ML-DFT-HSE06 predicts that rhombohedral Ba₃Sc₄O₉ (R32) has an electronic permittivity of 3.99.